Compound, Symmetry, Functional, Result
Sr2InTaO6 (strontium indium tantalum oxide), No. 12, ML-r2SCAN shifted to the HSE06 gap, α_direct at λ = 589 nm 0 per μm
C20H19NO4S, No. 1, ML-r2SCAN+rVV10 shifted to the HSE06 gap, lowest photon energy with direct absorption coefficient α_dir ≥ 1 μm⁻¹ 3.9 eV
BiCuRhO6, P42nm, ML-HSE06 hybrid DFT, predicted smallest direct gap 1.0 eV
P4/mbm YB4(100) on Pm-3m LaSn3(110), -, ML-r2SCAN+rVV10, shortest film–substrate distance 2.3 Å